Approximate values from a learned model for possibly hypothetical materials:

With an ML model of the study of adsorption in HSE06 (starting from r2SCAN's structures), we obtain for the (0001) surface plane of Th$_{4}$Al$_{2}$CN in P$\bar{3}$m1 a DFT-HSE06 adsorption energy of atomic sulfur of -3.41 eV.
Calculations on the (112) surface of MgSc2O4 in Imma with ML-RPBE yield a RPBE adsorption energy of H of 0.28 eV.
Calculations on the (010) surface plane of ZrNb$_{2}$SiGe in Cmcm with an ML model of the study of adsorption in HSE06 (starting from r2SCAN's structures) yield a CO adsorption energy (HSE06) of -2.22 eV.
With an ML model of the study of adsorption in HSE06 (starting from r2SCAN's structures), we obtain for the (100) surface plane of PdCoPt$_{2}$ in Amm2 a DFT-HSE06 adsorption energy of atomic oxygen of 1.25 eV.
Calculations on the (001) surface plane of Ti$_{3}$WIr$_{2}$ in P4/mmm with an ML model of the study of adsorption in HSE06+D4 (starting from r2SCAN's structures) yield an adsorption energy E$_{ads}$ of OH calculated using HSE06 with the D4 dispersion correction of -2.01 eV.
With an ML model of the study of adsorption in HSE06+D4 (starting from r2SCAN's structures), we obtain for the (010) surface plane of Na$_{3}$CaAl$_{12}$C$_{12}$ in Cmmm an adsorption energy E$_{ads}$ of HCOO calculated using HSE06 with the D4 dispersion correction of -2.48 eV.
Calculations on the (100) surface plane of B1 GaSb with ML-RPBE yield an OH adsorption energy using the revised PBE functional of Hammer, Hansen and Nørskov of 0.25 eV.
Calculations on the (110) surface plane of MnRuIrSn in F$\bar{4}$3m with ML-BEEF-vdW, on RPBE's structures yield an E$_{ads}$(N) from BEEF-vdW of -0.41 eV.